At the ML-r2SCAN with HSE06's shift level, amorphous B2O3-MgO-SrO (molar ratio 32.5:54.3:13.2) (remark: a learned potential made the glass; this method failed a lab check) shows a n (λ = 633 nm) of 1.608.
At the ML-DFT-r2SCAN level, CuBe2BTe2S10 (P-1) (temperature: 300 K) shows a lattice thermal conductivity at a grain size of 100 nm of 1.27 W m-1 K-1.
According to ML-r2SCAN+U, ScMgF5 (C2/c) (temperature: 300 K) has a κ_L,c of 3.7 W m-1 K-1.
According to ML-DFT-r2SCAN, Al2Ca3 (Immm) has an energy of the lowest plasmon mode of 11.1 eV.
At the ML-DFT-r2SCAN level, Bi2ZrO5 (Cmcm) shows a cohesion energy calculated with SO coupling of 4.93 eV per atom.
At the ML-DFT-r2SCAN level, AgAl5 (Cm) shows a characteristic Debye temperature Θ of 380 K.
According to ML-r2SCAN with HSE06 band edges, N on O's site in Sc3GaO6 (R-3) (in the growth that favours it most) (remark: further charges may be stable) has a formation energy in the +2 charge state with the Fermi level at the valence band maximum of 0.15 eV.
At the ML-r2SCAN+rVV10 and r2SCAN level, AlGaIn2Te4 (I-42m) shows a maximum longitudinal piezoelectric voltage coefficient of 41 mV m/N.